Machine-learning estimates, not calculations

Si (elemental silicon), manganese–bismuth defect pair (Mn<sub>i</sub>–Bi<sub>Si</sub>) by estimated HSE06 => binding energy E<sub>b</sub> (Fermi energy at the valence band edge, isolated defects minus complex) -0.57 eV
rhombohedral lanthanum aluminum oxide, rhenium–potassium defect pair (Re<sub>Al</sub>–K<sub>Al</sub>) by surrogate HSE06 => binding energy E<sub>b</sub> (K<sub>Al</sub><sup>-2</sup> + Re<sub>Al</sub><sup>+3</sup> ⇌ (K<sub>Al</sub>–Re<sub>Al</sub>)<sup>+1</sup>, isolated defects minus complex) 1.07 eV
2H-molybdenum(IV) sulfide (#194), nitrogen–tungsten defect pair (N<sub>i</sub>–W<sub>Mo</sub>) by ML-estimated HSE06 => binding energy E<sub>b</sub> (W<sub>Mo</sub><sup>0</sup> + N<sub>i</sub><sup>0</sup> ⇌ (W<sub>Mo</sub>–N<sub>i</sub>)<sup>0</sup>, isolated defects minus complex) 0.11 eV
monoclinic HfO2 (P21/c), K on Hf's site next to W on Hf's site by estimated HSE06 => binding energy E<sub>b</sub> (K<sub>Hf</sub><sup>-3</sup> + W<sub>Hf</sub><sup>0</sup> ⇌ (K<sub>Hf</sub>–W<sub>Hf</sub>)<sup>-3</sup>, isolated defects minus complex) 0.25 eV
zinc-blende InP (F-43m), As on In's site next to interstitial Cu by ML-estimated HSE06 => binding energy E<sub>b</sub> (Fermi energy at the valence band edge, isolated defects minus complex) -0.58 eV
zinc-blende boron nitride, fluorine–phosphorus defect pair (F<sub>i</sub>–P<sub>B</sub>) by ML-HSE06 => binding energy E<sub>b</sub> (P<sub>B</sub><sup>+2</sup> + F<sub>i</sub><sup>-1</sup> ⇌ (P<sub>B</sub>–F<sub>i</sub>)<sup>+1</sup>, isolated defects minus complex) 2.08 eV
4H-SiC (P63mc), F on C's site next to S on Si's site by estimated HSE06 => binding energy E<sub>b</sub> (Fermi energy at mid-gap, isolated defects minus complex) 1.31 eV
baddeleyite (zirconium oxide), sodium–chlorine defect pair (Na<sub>i</sub>–Cl<sub>O</sub>) by surrogate HSE06 => binding energy E<sub>b</sub> (Cl<sub>O</sub><sup>+3</sup> + Na<sub>i</sub><sup>+1</sup> ⇌ (Cl<sub>O</sub>–Na<sub>i</sub>)<sup>+4</sup>, isolated defects minus complex) -0.27 eV